ML estimates (not calculations):

formula  space group  method  hole mass [m_e]
Cs4CdCl6  R-3c  ML-r²SCAN+rVV10  11.8
CoCrMnO7Rb2  P2_1/c, monoclinic  ML-r²SCAN+U  8.7